Machine-learning estimates, not calculations

According to estimated HSE06, a complex of a Ni interstitial defect and a Na substitutional on Ga in wurtzite gallium nitride (P6₃mc) (remark: shallow levels aren't counted) has an acceptor ionization energy (0/-1) of 1.83 eV.
According to ML-HSE06, a complex of a F interstitial defect and a P substitutional on Hf in monoclinic hafnium oxide (P2₁/c) has an association energy for P_Hf⁻³ + Fᵢ⁻¹ -> (P_Hf-Fᵢ)⁻⁴ (> 0 is attractive) of -0.1 eV.
According to estimated HSE06, C on La's site next to interstitial Mn in hexagonal La2O3 (P-3m1) has an association energy for C_La⁺¹ + Mnᵢ⁺⁴ -> (C_La-Mnᵢ)⁺⁵ (> 0 is attractive) of 1.32 eV.
According to estimated HSE06, a complex of an O interstitial defect and a Cr interstitial defect in diamond (carbon) has an association energy for Crᵢ⁺¹ + Oᵢ⁻² -> (Crᵢ-Oᵢ)⁻¹ (> 0 is attractive) of 4.16 eV.
According to ML-HSE06, a complex of a Cu substitutional on Ga and a B substitutional on Ga in cubic gallium antimonide has an association energy for p-type limit, EF = Ev (> 0 is attractive) of 0.03 eV.
According to estimated HSE06, a complex of a Cl interstitial defect and a B substitutional on In in ZB indium phosphide has an association energy for neutral defects (> 0 is attractive) of 0.55 eV.
According to surrogate HSE06, Baᵢ migration in silicon carbide (F4̄3m) (3C, q = +2) has a migration barrier of 2.39 eV.
At the ML-estimated HSE06 level, a complex of a K interstitial defect and a S substitutional on O in bixbyite indium oxide (Ia3̄) shows an association energy for S_O⁰ + Kᵢ⁺¹ -> (S_O-Kᵢ)⁺¹ (> 0 is attractive) of 0.05 eV.
According to ML-estimated r2SCAN, vacancy-mediated Fe diffusion on the Al sublattice in aluminum (Fm3̄m) (fcc) has a migration barrier of 1.23 eV.
According to ML-estimated HSE06, a complex of a Zn substitutional on Ga and a C substitutional on P in zinc-blende gallium phosphide (F4̄3m) (remark: shallow levels aren't counted) has an acceptor ionization energy (0/-1) of 0.01 eV.
According to ML-predicted HSE06, In on Hf's site next to La on Zr's site in HfZrO4 (Pc) (an ordered alloy) has an association energy for In_Hf⁺¹ + La_Zr⁺¹ -> (In_Hf-La_Zr)⁺² (> 0 is attractive) of 0.9 eV.
According to ML-HSE06, a complex of a Na substitutional on Zn and a Mg substitutional on In in IGZO (P2/m) (atomically ordered alloy) (remark: shallow levels aren't counted) has an acceptor ionization energy (0/-1) of 0.57 eV.
At the ML-HSE06 level, a complex of a Ca substitutional on Ga and an Ag substitutional on Ga in beta-gallium oxide shows an association energy for Ag_Ga⁺¹ + Ca_Ga⁰ -> (Ag_Ga-Ca_Ga)⁺¹ (> 0 is attractive) of 0.54 eV.
According to estimated HSE06, a complex of a Mg substitutional on Si and an Ag substitutional on Si in alpha-quartz silica (P3₂21) (remark: shallow levels aren't counted) has a (-2/-3) defect level above the top of the valence band of 4.61 eV.
At the surrogate r2SCAN level, Sbᵢ migration in beryllium oxide (P6₃mc) (wurtzite, q = -1) shows a migration barrier of 1.45 eV.
At the ML-HSE06 level, a complex of a Sn substitutional on Zn and a Hf substitutional on Zn in wurtzite zinc oxide (remark: shallow levels aren't counted) shows a (+4/+3) defect level below the bottom of the conduction band of 0.96 eV.
At the surrogate HSE06 level, W migration by the interstitial mechanism in GeO2 (P3121) (α-quartz, charge +3) shows a migration barrier of 1.39 eV.
At the ML-estimated HSE06 level, a complex of a Ge substitutional on Zr and an As substitutional on O in m-zirconia shows an association energy for As_O⁺³ + Ge_Zr⁰ -> (As_O-Ge_Zr)⁺³ (> 0 is attractive) of 2.2 eV.
According to ML-predicted HSE06, a complex of a Se substitutional on O and a Li substitutional on Mg in B1 magnesium oxide (remark: shallow levels aren't counted) has a (+2/+1) defect level below the bottom of the conduction band of 5.74 eV.
According to ML-estimated r2SCAN, Nᵢ migration in lithium tantalate (R3c) (rhombohedral, q = -1) has a migration barrier of 0.92 eV.
According to ML-r2SCAN, Snᵢ migration in calcium fluoride (Fm3̄m) (fluorite-type, q = +2) has a migration barrier of 1.84 eV.
At the estimated HSE06 level, a complex of a missing N atom and a Mg substitutional on Si in sinoite (disilicon dinitride oxide) shows an association energy for neutral defects (> 0 is attractive) of 4.66 eV.
At the ML-predicted HSE06 level, a complex of a Ni interstitial defect and a Br substitutional on N in wurtzite aluminum nitride shows an association energy for p-type limit, EF = Ev (> 0 is attractive) of -1.77 eV.
At the ML-estimated HSE06 level, a complex of a Li interstitial defect and Bi at a substitutional site in diamond cubic silicon shows an association energy for EF = Ev + Eg/2 (> 0 is attractive) of -0.36 eV.